| Crystal | Symmetry | Case | Theory | Remark | Result |
|---|---|---|---|---|---|
| Sn7As6Te | R-3, no. 148 | - | ML-DFT-r2SCAN | - | shear modulus 34.9 GPa |
| crystalline Ir3Ag gate electrode on amorphous HfSiO4, interfacial oxygen 2 nm⁻² | - | - | ML-DFT-r2SCAN | a learned potential made the glass | unrelaxed work of separation 1.00 J/m² |
| Rb4NaPu3O12 | Im-3m | - | ML-DFT-r2SCAN | - | predicted band gap 0.56 eV |
| Cd3Br2 | Fddd, no. 70 | - | ML-DFT-HSE06 | - | predicted band gap 1.16 eV |
| Sc4TlGaSbS(100) | Cmmm, no. 65 | - | an ML model of the study of adsorption in HSE06 (starting from r2SCAN's structures) | - | adsorption energy of N by HSE06 -1.07 eV |
| Ge (111)–Au3Zn interface | - | - | ML-r2SCAN with HSE06 band edges | this method failed a lab check | electron barrier 0.70 eV |
| Na3GaSiO5 | Pna21 | - | ML-DFT-r2SCAN | - | electronic permittivity 2.51 |
| NiPt2Sn3 | P63/mmc, no. 194 | - | ML-DFT-r2SCAN | - | predicted band gap 0.00 eV |
| ZnSnCl2 | P63mc, no. 186 | - | ML-DFT-r2SCAN | without LO-TO splitting | highest zone-center phonon 283 cm-1 |
| O in W at 550 K | - | - | ML-DFT-r2SCAN | - | free energy of segregation to grain boundaries -3.16 eV |
| Ru (0001)–ML PtSe2 interface | - | - | ML-r2SCAN+rVV10 with HSE06 band edges | this method failed a lab check | electron barrier 1.13 eV |
| In (101)/InGaSb2 (100) [zincblende (110)] Schottky contact, coincidence cell 2 | - | - | ML-r2SCAN+rVV10 with HSE06 band edges | this method failed a lab check | electron barrier 0.07 eV |
| Ti5Sn4 | C2/c, no. 15 | - | ML-DFT-r2SCAN | - | bulk modulus 104 GPa |
| MgGe2B12 | Imma | - | ML-r2SCAN+rVV10 | - | bulk modulus 171 GPa |
| K2ThO3(10-14) | P-3m1, no. 164 | - | ML-DFT-r2SCAN | - | ionization potential 3.68 eV |
| Na3GaS3 | P21/c, no. 14 | - | ML-r2SCAN+rVV10 | - | hole mass 2.95 m_e |
| La2Co3Ru | R-3m | - | ML-DFT-r2SCAN | - | predicted band gap 0.00 eV |
| CaPdMg4(101) | Cmcm, no. 63 | - | ML-r2SCAN+rVV10 | - | work function 3.42 eV |
| ordered Zr3Ga0.5Al0.5 | P-3m1, no. 164 | - | ML-DFT-r2SCAN | - | formation energy -0.28 eV/atom |
| Cu | - | Zn as a dilute alloying solute | ML-DFT-r2SCAN | - | heat of solution from its element -0.26 eV |
| amorphous Ti72Ni28 | - | - | ML-DFT-r2SCAN | a learned potential made the glass; the modulus is about 15% above a fully relaxed glass's | Young's modulus 98 GPa |
| Sr14CaLaCu7Ni16 | R-3m, no. 166 | - | ML-r2SCAN+rVV10 | - | formation energy -0.01 eV/atom |
| Mg2BeS3 | Cc, no. 9 | beryllium vacancy diffusion, ion charge: 2, path: the easiest | ML-HSE06 on a learned potential's paths | - | migration barrier 1.16 eV |
| Ba8PdAg2 | P6/mmm, no. 191 | - | ML-DFT-r2SCAN | - | predicted band gap 0.00 eV |